tetragonal Zr₃Si (space group #82), (110) surface by ML-r2SCAN => O adsorption energy (r2SCAN) -3.34 eV
tetragonal VSiGe (space group #139), (101) surface by ML-BEEF-vdW, on RPBE's structures => BEEF-vdW hydrogen adsorption energy E_ads -0.25 eV
orthorhombic Sc₂NiGe₆ (space group #38), (001) surface by ML-RPBE => RPBE adsorption energy of CH₃ 0.58 eV
cubic Ni₂In₁₁ (space group #217), (110) surface by an ML model of the study of adsorption in HSE06+D4 (starting from r2SCAN+rVV10's structures) => HSE06+D4 adsorption energy of hydrogen -0.14 eV